crystal  symmetry  case  functional  E$_{vac}$ − E$_{VBM}$ [eV]
ZnTe  P63mc  (11-20) surface, from the bulk band edges  ML-r²SCAN+rVV10  5.3
elpasolite Rb$_{2}$NaInF$_{6}$(1 1 1) slab  -  from the bulk band edges  ML-HSE  7.8
BaLu$_{2}$Hf$_{4}$S$_{12}$(0 1 0) slab  P2$_{1}$/c, monoclinic  from the bulk band edges  ML-r²SCAN+rVV10  6.2
CaCO$_{3}$(1 3 1) slab  C222$_{1}$, orthorhombic  from the bulk band edges  ML-HSE  7.3
ZnCaSe$_{2}$(0001) slab  R$\bar{3}$m, rhombohedral  from the bulk band edges  ML-HSE  6.1
MgNb2O6  Pbcn  (110) surface, from the bulk band edges  ML-r²SCAN  7.7
Fe(SeO$_{4}$)F(0 0 1) slab  C2/c, monoclinic  from the bulk band edges  ML-r²SCAN+U  9.8
Ca2Fe3O3Se2  Pbam  (100) surface, from the bulk band edges  ML-HSE  4.6